Estimated by a model fitted to DFT

[ML-predicted HSE06] wurtzite GaN, W on Ga's site next to interstitial Ni: binding energy of the +3 complex = -0.45 eV
[ML-estimated HSE06] monoclinic ZrO2 [P21/c], one Mn atom in place of a host Zr atom and Ta occupying one Zr site on neighbouring sites: reaction energy gain for Mn_Zr(-1) + Ta_Zr(+1) → Mn_Zr–Ta_Zr(0) = 0.3 eV
[ML-HSE06] diamond cubic elemental silicon, substitutional Bi atom adjacent to vanadium at an interstitial site: pairing energy for neutral pair from neutral constituents (energy cost of separating the pair) = 0.55 eV
[surrogate HSE06] 3C-SiC, Ge on C's site next to Sb on Si's site: binding energy (positive if they attract) (Fermi level at the valence band's top) = -0.39 eV
[ML-predicted HSE06] monoclinic HfO2 [P21/c], Ti at a site normally held by Hf as a nearest neighbour of a single W atom replacing Hf: pair binding energy at total charge +1 = 0.1 eV
[estimated HSE06] 2H-AlN, single As atom replacing Al paired with the Li-on-Al substitution at nearest-neighbour distance: charge-conserving binding energy for As_Al(+2) + Li_Al(-1) → As_Al–Li_Al(+1) = 1.47 eV
[ML-predicted HSE06] β-Ga2O3, P on O's site next to interstitial Cr: stabilization energy of the pair in P_O(-1) + Cr_i(0) → P_O–Cr_i(-1) = 0.54 eV
[ML-estimated HSE06 hybrid DFT] molybdenite (moly disulfide) [P63/mmc], pair made of a vanadium interstitial and sulfur-site chlorine: binding energy Eb ((Cl_S-vanadium_i)[+1] formed from Cl_S[0] + vanadium_i[+1], positive means attraction) = 0.34 eV